Properties predicted by machine learning for known or invented materials (not calculations):

At the ML-r²SCAN+U level, FeSeF7 (Cmc2_1) (temperature: 300 K) shows a lattice thermal conductivity κ_pure of isotopically pure material of 1.2 W/mK. According to ML-r2SCAN meta-GGA, Al28Pb10.7Ba7.9O38.4N14.9 glass (remark: a learned potential made the glass) has a zero-frequency dielectric constant of 13. According to ML-HSE06+SOC, the ZnSe0.625S0.375/Ga0.125In0.875P heterojunction, coherently strained to (110)-oriented In0.125Ga0.875P (remark: this method failed a lab check) has an Ev(ZnS0.375Se0.625) - Ev(In0.875Ga0.125P) of -0.9 eV. According to ML-r2SCAN meta-GGA, MgAu2GeS4 (P-42c) has an effective mass of electrons of 0.4 m_e. At the ML-r²SCAN+rVV10 level, PbI2 monolayer/Tl(0001) shows a rigid work of separation of 0.3 J m-2. At the ML-r2SCAN meta-GGA level, Hg5O6 (C2/m) shows a bulk modulus of 48 GPa. According to ML-r2SCAN meta-GGA, the (111) surface of Rh2MnGa (P4/mmm) has a work function Φ of 4.6 eV. At the ML-HSE06 hybrid DFT level, NH4ZrOF3 (Pma2) shows an ion-clamped dielectric constant of 2.5. At the ML-r²SCAN with HSE06's shift level, arsenic-tellurium glass (9 at.% As and 91 at.% Te) (remark: a learned potential made the glass; this method failed a lab check) shows an estimated optical gap E_opt from Tauc extrapolation of 0.5 eV. According to ML-r²SCAN+rVV10, Li(110) on ZnO(10−10) (wurtzite structure) (remark: this method failed a lab check) has a work of separation (WoS) of 1.8 J m-2. At the ML-r²SCAN+rVV10 with HSE06 band edges level, tetragonal CuGaTe2(110) covered by bcc Cr(100) (remark: this method failed a lab check) shows a Schottky barrier to the conduction band of 0.7 eV. According to an ML model of the study of adsorption in HSE06+D4 (starting from r²SCAN+rVV10's structures), the (100) surface of Zn2SbN3 (Cmc2_1) has a sulfur adsorption energy E_ads at the HSE06-D4 level of 0.2 eV.